Rough figures, taken from calculations and perturbed at random

According to approximate HSE, the Si-O pair (Si(In)–O(i)) in bixbyite In2O3 has a transition level ε(+1/-1) measured from the VBM of 1.64 eV.
At the approximate HSE level, the Mg-Cu pair (Mg(Al)–Cu(i)) in α-Al2O3 (R-3c, No. 167) (remark: Mg_Al–Cu_i(+2) can rearrange into a lower defect; Mg_Al–Cu_i can rearrange into a lower defect) shows a transition level ε(+2/+1) measured from the VBM of 0.73 eV.
According to approximate r²SCAN, Ti diffusing interstitially in HfO2 (P21/c, No. 14) (monoclinic, q = +4) has an energy barrier for migration along [1 0 1] of 2.59 eV.
According to approximate HSE, the B-B pair (B(C)–B(C)) in 3C-CSi (F-43m, No. 216) has a transition level ε(0/-1) measured down from the CBM of 1.15 eV.